Within ML-r²SCAN+rVV10, amorphous Ta30Al29Sn24W17 oxide (remark: a learned potential made the glass) is found to have a ρ of 6.1 g/cm³.
glassy Al0.53Hf0.26Nb0.21O1.2N0.42 was studied in ML-r²SCAN+rVV10 (remark: a learned potential made the glass), where its ρ equals 5.7 g/cm³.